Rough figures, taken from calculations and perturbed at random

approximate hybrid DFT (HSE06) predicts that Al on Zr's site next to a vacancy of O in HfZrO4 [Pc] (an ordered alloy) has a pair binding energy (Al_Zr⁻ + V_O²⁺ -> (Al_Zr-V_O)⁺, positive means attraction) of 0.7 eV.

approximate hybrid DFT (HSE06) predicts that the carbon–hydrogen complex (Cᵢ–Hᵢ) in 4H-SiC [#186] has a trap level Et − Ev (0/-) of 1.88 eV.

approximate hybrid DFT (HSE06) predicts that the calcium–tantalum complex (Ca_Zr–Ta_Zr) in monoclinic ZrO₂ [#14] (remark: the host may rearrange around Ca_Zr–Ta_Zr(+1); the host may rearrange around Ca_Zr(0)) has a pair binding energy (Ca_Zr⁰ + Ta_Zr⁺ -> (Ca_Zr-Ta_Zr)⁺, positive means attraction) of 0.3 eV.

approximate DFT (r2SCAN) gives sulfur diffusing interstitially in diamond-cubic Si (neutral) a migration barrier for 3D diffusion of 1.5 eV.

approximate hybrid DFT (HSE06) gives the carbon–zirconium complex (C_N–Zr_Al) in wurtzite AlN [#186] (remark: at or just beyond a band edge in HSE06) a trap level Et − Ev (-/2-) of 5.62 eV.

approximate hybrid DFT (HSE06) gives the yttrium–yttrium complex (Y_Al–Y_Al) in α-Al₂O₃ [#167] a pair binding energy (neutral defects, positive means attraction) of 0.15 eV.

approximate hybrid DFT (HSE06) gives the lanthanum–hydrogen complex (La_Hf–Hᵢ) in o-HfO₂ [#29] a pair binding energy (La_Hf⁻ + Hᵢ⁺ -> (La_Hf-Hᵢ)⁰, positive means attraction) of 0.28 eV.